# Properties predicted by machine learning

Calculations on I-42d CuGaS2(110) on F-43m BeTe(110) with ML-r2SCAN+rVV10 (remark: this method failed a lab check) yield an ideal work of separation of 0.85 J m⁻². With ML-r2SCAN+rVV10, we obtain for P-6m2 NbN(10-11) on Pm-3m BaSnO3(110), lattice match 3 (remark: this method failed a lab check) an ideal work of separation of 3.50 J m⁻². With ML-r2SCAN+rVV10, we obtain for Pm-3m LaSn3(110) on P2/c ZnWO4(010) (remark: this method failed a lab check) an ideal work of separation of 0.91 J m⁻². Calculations on Pnnm FeSe2(010) on Pnna BiTaO4(010) with ML-r2SCAN+rVV10 (remark: this method failed a lab check) yield an ideal work of separation of 0.32 J m⁻².